# Values estimated by a neural network

single-layer Bi2Se3/Bi(01-12) interface / ML-r2SCAN+rVV10 / unrelaxed work of separation W_sep 0.35 J m-2
single-layer BiOI/Tl(0001) interface / ML-r2SCAN+rVV10 / unrelaxed work of separation W_sep 0.36 J m-2
single-layer HfSe2/Hf(10-10) interface / ML-r2SCAN+rVV10 / unrelaxed work of separation W_sep 1.98 J m-2
single-layer ZrSe2/Zn(10-10) interface / ML-r2SCAN+rVV10 / unrelaxed work of separation W_sep 0.49 J m-2